Throughout this document, values are a machine-learned model's estimates of what the named functional would produce, not calculations or measurements. Some random noise has been added.

For Au(111) on Ti-ended aluminium diboride-type TiB2(0001) with Zr at 1.14 monolayer coverage where the two meet (remark: not checked against measurements), we find the estimated r2SCAN relaxed work of separation (impurity left on the energetically preferred surface) to be 4.14 J/m².
Estimated r2SCAN interfacial work of separation (both surfaces relaxed, impurity retained by the one that binds it more strongly) for B-type pentoxide-type Nb2O5(111) coated with Bi(0001), with O impurities at 2.0e14 cm⁻² at the boundary (remark: not checked against measurements): about 0.22 J/m2.
For the relaxed film-substrate work of separation of the Ag(001)/ZrO2(-111) (baddeleyite structure) stack with 7.9e14 atoms/cm² of Si between the layers (remark: this method failed a lab check: a work of adhesion's change between two substrates), estimated r2SCAN+rVV10 yields about 1.0 J/m².
The estimated r2SCAN result for the work of separation after relaxation of the Au(001)-on-TiN(001) (rock salt structure) interface carrying an amount of H equivalent to 0.20 ML (remark: not checked against measurements) is 0.7 J/m².
Estimated relaxed work of separation for the Ba(110)/rock salt-type VC(110) junction incorporating 4.6 atoms of Cl per square nanometre (remark: not checked against measurements) (estimated r2SCAN): 2.1 J/m2.
The value we adopt for the estimated r2SCAN relaxed work of separation (cost per unit area of detaching the film, with the impurity on the more favourable face) of the Rh(111)/TiN(001) (rock salt structure) junction incorporating 3.4 Ti atoms per square nanometre (remark: not checked against measurements) is about 2.41 J/m2.
The estimated r2SCAN prediction for the relaxed separation work of a film of CoAl(110) on Mo-ended Mo3Si(001) (A15 structure) with 9.1 atoms of F per square nanometre at the interface (remark: not checked against measurements) is 1.11 J/m2.
